crystal & symmetry & method & worst-axis resistivity scaling figure of merit ρ$_{0}$ × λ [×10⁻¹⁶ Ω m²] \\
\hline
strontium tin silicide SrSn$_{3}$Si & I4mm & ML-r²SCAN & 58 \\
PdZn2In & P63/mmc & ML-r²SCAN & 15.5 \\
yttrium aluminum gold germanide YAlAuGe$_{2}$ & P4/nmm & ML-r²SCAN & 63 \\
vanadium gallium gold carbide V$_{2}$GaAuC$_{4}$ & Amm2 & ML-r²SCAN & 66 \\
yttrium tin titanium carbide Y$_{4}$SnTiC & Pbam & ML-r²SCAN+rVV10 & 64 \\
lanthanum tin telluride La$_{2}$SnTe & P2 & ML-r²SCAN & 140 \\
hafnium nickel arsenide HfNi$_{4}$As$_{2}$ & P4$_{2}$/mnm & ML-r²SCAN & 16.6 \\
Zr$_{3}$NiIr$_{2}$SeIn$_{2}$ & Amm2 & ML-r²SCAN & 63 \\
Ge$_{9}$Pd$_{3}$Pt$_{10}$ & P4mm & ML-r²SCAN & 33.4 \\
Pd5AgZn4 & P4/mmm & ML-r²SCAN & 13.7 \\
CrTiN2 & R-3m & ML-r²SCAN & 16.2 \\
calcium nickel zinc antimonide Ca$_{2}$NiZn$_{3}$Sb$_{4}$ & P-4m2 & ML-r²SCAN & 131 \\